{"compound": "LaFe4Bi12", "space_group": "Im-3", "method": "ML-r2SCAN meta-GGA", "bulk resistivity × electron mean free path [×10⁻¹⁶ Ω m²]": 45}
{"compound": "orthorhombic Rb2 S1", "space_group": "Pcca", "system": "at 300 K", "method": "ML-r²SCAN+rVV10", "constant-volume volumetric heat capacity ρc_v [MJ/(m³ K)]": 1.2}
{"compound": "rhombohedral Ca9 Ga3 In10 La2", "space_group": "R3m", "method": "ML-r2SCAN meta-GGA", "maximum plasma energy ħω_p [eV]": 2.3}
{"compound": "tetragonal Be2 Cu1 Se4 Ta1", "space_group": "I4̄2m", "method": "ML-r2SCAN meta-GGA", "m_n* parallel to the (001) plane [m₀]": 0.8}
{"compound": "CsCl4", "space_group": "P21/c", "method": "ML-HSE06 hybrid DFT", "predicted lowest direct bandgap [eV]": 3.8}
{"compound": "monoclinic Ba1 Hf2 Mg1 O6", "space_group": "C2/c", "method": "ML-r²SCAN+SOC", "magnitude of the valence-band spin splitting [meV]": 0.0}
{"compound": "tetragonal As2 Co1 Ti1", "space_group": "I4/mmm", "method": "ML-r2SCAN meta-GGA", "hydrostatic bulk modulus [GPa]": 133}
{"compound": "tetragonal Au6 Fe2 Mn4 Te3", "space_group": "P4mm", "method": "ML-r²SCAN+rVV10", "spin polarization ratio at the Fermi level [%]": -8}